Surrogate-model predictions for known or invented materials (not first-principles results).

Cr3Cu4RuO8 (space group R3) was studied in ML-r2SCAN+U shifted to the HSE06 gap, where its onset of direct absorption at 1 per μm equals 2.3 eV. ordered In₀.₂Al₀.₈As (space group Imm2, #44) was studied in ML-r2SCAN+rVV10, where its cohesive energy equals 3.8 eV/atom. SrCoP₂ (space group Fmm2, #42) was studied in ML-DFT-r2SCAN, where its wavelength (dip in reflectance) equals 520 nm. Mn₃In₂Br₈ (space group C2/m, #12) was studied in ML-r2SCAN+U+rVV10, where its zero point energy equals 19 meV/atom. Ru₂SnP (space group Pmmn, #59) was studied in ML-DFT-r2SCAN, where its width of hyperbolic range equals 0.00 eV. Lu6V9Cl5F35 (space group P42/mmc) was studied in ML-r2SCAN+U, where its magnetisation equals 0.18 T. Within ML-DFT-r2SCAN, Ta₃NbB₁₂Sb (space group P4/nmm, #129) is found to have a Poisson ratio of 0.21. Mn₆NbMoAs₃P₅ (space group Pm, #6) was studied in ML-DFT-r2SCAN, where its interband ε2 (1.25 eV) equals 27. Within ML-r2SCAN+rVV10, Zn (0001) on NiS (101̄1), fit 3 is found to have a contact potential of -1.1 eV. CaO₃Ga (space group I4mm, #107) was studied in ML-DFT-PBEsol, where its net magnetic moment equals 0.01 μB per atom. RaSr₂S₃ (space group R3m, #160) was studied in ML-r2SCAN+rVV10, where its hole mass (along c) equals 1.0 m_e. MgGaTe(BTe₃) (space group Pnma, #62) was studied in ML-DFT-r2SCAN, where its electron Frohlich coupling equals 0.6. the interface of SiGe (Ge content 43.75%) with Si₀.₆₈₇₅Ge₀.₂₈₁₂₅Sn₀.₀₃₁₂₅ (substrate: Ge₀.₉₃₇₅Sn₀.₀₆₂₅(001)) was studied in ML-HSE06 + spin-orbit coupling, where its predicted first layer's gap equals 0.48 eV. ZnFeCoNi₈ (space group C2/m, #12) was studied in ML-DFT-r2SCAN, where its log moment slope with log volume equals 0.6. Within ML-DFT-r2SCAN, CaLa₂Be₂CuPt₄ (space group Pmm2, #25) is found to have a lowest plasmon of 12 eV. VW₃Mo₈ (space group Immm, #71) was studied in ML-DFT-r2SCAN, where its absorption of a small sphere in water (700 to 1350 nm) equals 4.4 μm²/μm³. Cr2Pd3Al5 (space group P2221) was studied in ML-DFT-r2SCAN, where its resistivity times mean free path along best axis equals 24 ×10⁻¹⁶ Ω m². Within ML-DFT-r2SCAN, Ga₄GeN₃ (space group P6₃/mmc, #194) is found to have a least unscreened plasma energy over polarisations of 1.3 eV. Within ML-DFT-r2SCAN, Sr₂YSc₃GaIr₃Se₁₄ (space group P1̄, #2) is found to have a vibrational free energy (298 K) of -31 meV/atom. Within ML-r2SCAN+rVV10, SrRuO₃ (010) on orthorhombic SrZrO₃ (010) is found to have an interface dipole of 1.1 eV. Within ML-DFT-r2SCAN, Mg₄CuAl₃ (space group P4/mmm, #123) is found to have a reflectance (dip in reflectance) of 77 %. Within ML-r2SCAN+rVV10, melt-quenched amorphous In₀.₄₉Sn₀.₂₂Zn₀.₁₇Hf₀.₁₂O₁.₅₈ (remark: a learned potential made the glass) is found to have a mean coordination of the cations of 5.6. Sr₂WIr₄P₃ (space group P4̄m2, #115) was studied in ML-DFT-r2SCAN, where its Young's modulus equals 205 GPa. Within ML-DFT-r2SCAN, TlClO₄ (space group Pnma, #62) (at 300 K) is found to have a median speed (heat carriers) of 1.3 km/s. Within ML-DFT-r2SCAN, K9Rb3Cu12Sb8 (space group R-3m) is found to have a hole mass (in the ab plane) of 1.9 m_e. Within ML-DFT-r2SCAN, KCa4SbTeIr2O14 (space group P312) is found to have a r2SCAN gap without the coupling of 0.6 eV. Within ML-DFT-HSE06, La₁₀Ti₂Ru₃S₁₅O₁₀ (space group P1, #1) is found to have a predicted least direct gap with spin-orbit coupling of 1.4 eV. Cu₂HgSiS₄ (space group I4̄2m, #121) was studied in ML-r2SCAN shifted to the HSE06 gap, where its refractive index at 589 nm equals 3.0. Sc12Mn4Nb2Ga9C9 (space group P4/mmm) was studied in ML-DFT-r2SCAN, where its volume equals 15 Å³ per atom. Within ML-DFT-r2SCAN, Re₃Sn₂Ge (space group P6/mmm, #191) is found to have an elastic constant (C13) of 107 GPa. Within ML-DFT-r2SCAN, Ba₅Zn₅Ga (space group P6̄m2, #187) is found to have a reflectance (dip in reflectance) of 45 %. YSc₅Ga₄Rh₄ (space group P3̄m1, #164) was studied in ML-DFT-r2SCAN, where its interband ε2 (1.25 eV) equals 22.